These calculated values have been blurred a little, so none is exact

approximate HSE06 gives the W_In substitutional defect next to Sn at a site normally held by In in crystalline InGaZnO4, with Ga and Zn ordered in rows (remark: at or just beyond a band edge in HSE06) a +2/+1 thermodynamic level below the CBM of -0.33 eV.
approximate HSE06 predicts that a nearest-neighbor pair of a chlorine atom occupying a carbon site and aluminum replacing a silicon atom in 4H-SiC (space group P63mc) has a binding energy with pair and constituents neutral of 3.68 eV.
approximate HSE06 predicts that substitutional tungsten on the hafnium sublattice in HfO2 (space group Pca21) has a thermodynamic charge transition level (+2/+1) from the valence band of 2.9 eV.
approximate HSE06 gives Ca occupying one Ga site in the first coordination shell of the Cd_Ga substitutional defect in wurtzite GaN a E_B (neutral) of -0.08 eV.